Estimated by a model fitted to DFT

* 3C-SiC (F-43m), diffusion of interstitial vanadium, q=0: ML-HSE06 migration barrier 2.43 eV